Rough figures, taken from calculations and perturbed at random.

Modelling Pbca ZnAs(010) on C2/m Gd3BiO3(100) (remark: 4f levels left out) with approximate r²SCAN+rVV10 with HSE06 band edges, one finds that the conduction offset (film less substrate) is about -0.2 eV.
Density functional theory with approximate r²SCAN+rVV10 with HSE06 band edges puts the conduction offset (film less substrate) for I41/a ZrGeO4(001) on F-43m BAs(100) at 0.26 eV.
The short answer is that the approximate r²SCAN+rVV10 with HSE06 band edges conduction offset (film less substrate) for IrF3(10-14) covered by ferroelectric orthorhombic ZrO2(110) is 0.56 eV.
In the approximate r²SCAN+rVV10 with HSE06 band edges description of Ba3As14(010) covered by RhF3(10-14), the conduction offset (film less substrate) is about 0.23 eV.
Modelling Fe2O3(0001) covered by hexagonal CdS(0001)A with approximate r²SCAN+rVV10 with HSE06 band edges, one finds that the conduction offset (film less substrate) is about -0.80 eV.
Applied to C2/m As2Te3(001) on R-3m La2GeI2(0001), approximate r²SCAN+rVV10 with HSE06 band edges gives the conduction offset (film less substrate) as about 0.37 eV.
Here the conduction offset (film less substrate) for 6H SiC(0001)B covered by LaYO3(110) is given by approximate r²SCAN+rVV10 with HSE06 band edges as about 1.0 eV.
Q: What is the approximate r²SCAN+rVV10 with HSE06 band edges conduction offset (film less substrate) for AgScO2(0001) covered by Ge2ON2(110)? A: -0.9 eV.
In the case of MgO(100) covered by 4H SiC(10-10), the conduction offset (film less substrate) from approximate r²SCAN+rVV10 with HSE06 band edges is about -1.42 eV.
The approximate r²SCAN+rVV10 with HSE06 band edges conduction offset (film less substrate) for SrMg2As2(10-11) covered by SrAu2O4(112) is 0.15 eV.
Checked the approximate r²SCAN+rVV10 with HSE06 band edges conduction offset (film less substrate) for KZnF3(110) covered by Li2AgSb(110) and got about -0.26 eV.
As for CsS(011) covered by K2SiF6(110), the conduction offset (film less substrate) with approximate r²SCAN+rVV10 with HSE06 band edges comes out at 1.05 eV.
Checked the approximate r²SCAN+rVV10 with HSE06 band edges conduction offset (film less substrate) for hexagonal MoS2(0001) covered by Si3Ge(112) [diamond structure (110)] and got -0.08 eV.
Based on approximate r²SCAN+rVV10 with HSE06 band edges, the conduction offset (film less substrate) for Sb2Te3(0001) covered by CuSbS2(100) is estimated at about 0.60 eV.
The conduction offset (film less substrate) for RuSi(100) covered by Sr4As2O(001), according to approximate r²SCAN+rVV10 with HSE06 band edges, is about 0.7 eV.
Note that the approximate r²SCAN+rVV10 with HSE06 band edges conduction offset (film less substrate) for BaGeF6(10-10) covered by Ca2Ta2O7(100) is 0.48 eV.
